ML-r2SCAN with HSE06 band edges gives Y on Nb's site in YNbF6 [Imm2] (in the growth that favours it most) (remark: further charges may be stable) a defect formation energy with EF halfway between the VBM and CBM of 1.1 eV.
ML-r2SCAN with HSE06 band edges predicts that O on Sc's site in Sc2O3 [I41/amd] (in the growth that favours it most) (remark: further charges may be stable) has a defect formation energy with EF halfway between the VBM and CBM of 4.2 eV.
ML-r2SCAN+rVV10 with HSE06 band edges gives Br on Se's site in LaCeH2Se2 [P-6m2] (in the growth that favours it most) (remark: further charges may be stable) a defect formation energy with EF halfway between the VBM and CBM of 0.0 eV.
ML-r2SCAN+rVV10 with HSE06 band edges predicts that chlorine substituting for sulfur (Cl_S) in platinum disulfide [P-3m1, No. 164] (in the growth environment that most promotes this defect) (remark: further charges may be stable) has a defect formation energy with EF halfway between the VBM and CBM of 1.3 eV.
an ML model of the study of a defect (r2SCAN, against HSE06's band edges) predicts that interstitial H in Zn2GaO2N [Cmc21] (remark: further charges may be stable) has an E_form (mid-gap Fermi level, growth conditions favoring the defect) of 0.5 eV.
ML-r2SCAN with HSE06 band edges gives the oxygen interstitial (O_i) in yttrium carbodiimide [C2/m, No. 12] (in the growth environment that most promotes this defect) (remark: further charges may be stable) a defect formation energy with EF halfway between the VBM and CBM of 3.3 eV.
ML-r2SCAN with HSE06 band edges gives oxygen substituting for tellurium (O_Te) in Be5Te3Se2 [I-4m2, No. 119] (in the growth environment that most promotes this defect) (remark: further charges may be stable) a defect formation energy with EF halfway between the VBM and CBM of 2.4 eV.
an ML model of the study of a defect (r2SCAN+rVV10, against HSE06's band edges) predicts that vanadium substituting for gallium in CuGaTeSe [I212121, No. 24] (remark: further charges may be stable) has an E_form (mid-gap Fermi level, growth conditions favoring the defect) of 0.8 eV.
ML-r2SCAN+rVV10 with HSE06 band edges gives a bismuth antisite on the thallium site (Bi_Tl) in Ba2BiTlS5 [Pccm, No. 49] (in the growth environment that most promotes this defect) (remark: further charges may be stable) a defect formation energy with EF halfway between the VBM and CBM of 0.2 eV.
ML-r2SCAN+rVV10 with HSE06 band edges gives niobium substituting for tin (Nb_Sn) in Sn3Bi4Se8S4 [P-1, No. 2] (in the growth environment that most promotes this defect) (remark: further charges may be stable) a defect formation energy with EF halfway between the VBM and CBM of 0.6 eV.
ML-r2SCAN+rVV10 with HSE06 band edges predicts that the nitrogen vacancy (V_N) in LaPuN3 [P-1, No. 2] (in the growth environment that most promotes this defect) (remark: further charges may be stable) has a defect formation energy with EF halfway between the VBM and CBM of 0.2 eV.
ML-r2SCAN with HSE06 band edges gives the hydrogen interstitial (H_i) in CdGeAsP [I212121, No. 24] (in the growth environment that most promotes this defect) (remark: further charges may be stable) a defect formation energy with EF halfway between the VBM and CBM of 1.3 eV.